Learned estimates of DFT results for known or invented materials:

ML-DFT-r2SCAN gives AuSr₂Zr₂ (space group C2/m, #12) a daylight transmission at 10 nm thickness of 31.0 %.